{"compound": "NbSbTeSe₃", "space_group": "#36", "system": "(1 0 0) face", "method": "ML-r2SCAN+rVV10", "surface formation energy [J m⁻²]": 0.22}
{"compound": "Y₃Pd₂Zn₉", "space_group": "#71", "system": "(1 1 2) face", "method": "ML-r2SCAN meta-GGA", "surface formation energy [J m⁻²]": 1.30}
{"compound": "AcScTiO5", "space_group": "P-3m1", "method": "ML-r2SCAN+U", "electron effective mass m* [m_0]": 2.15}
{"compound": "Rh₂S₃(001) deposited on Pb₂O₃(100)", "method": "ML-r2SCAN+rVV10 with HSE06 band edges", "valence band offset E_v(film) − E_v(substrate) [eV]": 0.78}
{"compound": "TmCuTe₂", "space_group": "#166", "system": "vanadium incorporated on the copper sublattice", "method": "ML-HSE06 hybrid DFT", "remark": "further charges may be stable; 4f levels left out", "E(0/+1) - E_VBM [eV]": 0.52}
{"compound": "ZnSiN₂", "space_group": "#33", "system": "interchange of one Zn atom and one Si atom, charge: 0", "method": "ML-r2SCAN meta-GGA", "close anti-site pair energy [eV]": 3.35}
{"compound": "Sn₂PI", "space_group": "#33", "system": "Zn_Sn", "method": "an ML model of the study of a defect (r2SCAN, against HSE06's band edges, with one trapped carrier's self-interaction removed)", "remark": "further charges may be stable", "formation energy of the defect with the Fermi level at mid-gap, under growth conditions that favour it [eV]": 0.92}
{"compound": "hexagonal Co(0001)/BaTi₂O₅(001) interface", "method": "ML-r2SCAN+rVV10", "remark": "this method failed a lab check", "ideal work of separation (W_sep) [J m⁻²]": 0.76}
{"compound": "KYPt₇", "space_group": "#166", "system": "platinum vacancy diffusion, path: the easiest", "method": "ML-r2SCAN on a learned potential's paths", "E_m [eV]": 1.76}
{"compound": "amorphous Al62La16Y14Hf8 oxynitride with 21% N", "method": "ML-r2SCAN with HSE06's shift", "remark": "a learned potential made the glass; this method failed a lab check", "estimated optical band gap E_g from the Tauc plot [eV]": 4.50}
{"compound": "In0.1875Ga0.8125As0.3125Sb0.6875/Hg0.5Cd0.5Te on CdTe(001)", "method": "ML-HSE06 with spin–orbit coupling", "remark": "this method failed a lab check", "conduction band offset E_c(second layer) − E_c(first layer) [eV]": 0.19}
{"compound": "π-DyBO₃", "method": "ML-PBE0", "remark": "4f levels left out", "estimated VBM–CBM gap [eV]": 8.06}
{"compound": "ScAl₃ in contact with Si(001), with interfacial Er", "method": "ML-r2SCAN meta-GGA", "interface energy E_int [J m⁻²]": 0.60}
{"compound": "PtSn4 on Si(110), with segregated F", "method": "ML-r2SCAN with HSE06 band edges", "remark": "this method failed a lab check", "Schottky barrier height for electrons [eV]": 0.61}
{"compound": "K₂Li₃NpSb₃O₁₃", "space_group": "#201", "method": "ML-r2SCAN meta-GGA", "isotope-pure κ_ph at T = 300 K, averaged over directions (BTE, r2SCAN) [W/m·K]": 3.3}
{"compound": "Ca2CoB6MoIr6", "space_group": "Pnma", "method": "ML-r2SCAN meta-GGA", "estimated VBM–CBM gap [eV]": 0.00}
{"compound": "La₂Zr₂O₇(110)/LaGa₂(101̄2) interface", "method": "ML-r2SCAN+rVV10", "remark": "this method failed a lab check", "ideal work of separation (W_sep) [J m⁻²]": 1.20}
{"compound": "InAs₀.₂₅P₀.₇₅/In₀.₉₃₇₅Ga₀.₀₆₂₅As₀.₆₂₅P₀.₃₇₅ interface, strained to In₀.₈₁₂₅Al₀.₁₈₇₅P (001)", "method": "ML-HSE06 with spin–orbit coupling", "remark": "this method failed a lab check", "valence band offset E_v(first layer) − E_v(second layer) [eV]": -0.22}
{"compound": "La8AlGa7Ir8", "space_group": "P-6m2", "system": "neutral Ga vacancy, Ga-rich", "method": "ML-DFT (PBEsol)", "E_f [eV]": 1.93}
{"compound": "ZrAuZn", "space_group": "#194", "system": "(101̄1) face", "method": "ML-r2SCAN meta-GGA", "surface formation energy [J m⁻²]": 1.54}
{"compound": "La₂CuGaO₆", "space_group": "#5", "system": "(0 2 1) face", "method": "ML-r2SCAN meta-GGA", "surface formation energy [J m⁻²]": 1.17}
{"compound": "amorphous Hf58Ta22Al16Si4 oxide", "method": "ML-r2SCAN+rVV10", "remark": "a learned potential made the glass", "per-atom formation energy [eV per atom]": -3.46}
{"compound": "MgGa2SiP4", "space_group": "I-42m", "system": "(110) surface, from the bulk band edges", "method": "ML-HSE06 hybrid DFT", "ionisation energy [eV]": 5.89}
{"compound": "Rb2MgHf2Se6", "space_group": "P4/n", "system": "(101) surface", "method": "ML-r2SCAN+rVV10", "surface formation energy [J m⁻²]": 0.45}